Surrogate-model predictions for real and hypothetical materials (not first-principles results).

With ML-r2SCAN+U shifted to the HSE06 gap, we obtain for FeRbP<sub>3</sub>O<sub>9</sub> [P1, triclinic] a refractive index at long wavelengths of 1.567.
Calculations on Mn<sub>2</sub>BaP<sub>2</sub> [P-1, triclinic] (at 300 K) with ML-r2SCAN yield a heat capacity weighted anharmonic linewidth percent of frequency of 1.09.
With ML-r2SCAN, we obtain for Mg<sub>2</sub>NiZr<sub>8</sub> [R-3, rhombohedral] a rms Fermi velocity of 2.00 ×10⁵ m/s.
With ML-r2SCAN+rVV10, we obtain for the Cu (001)/B-terminated NbB<sub>2</sub> (0001) interface a spacing of 1.79 Å.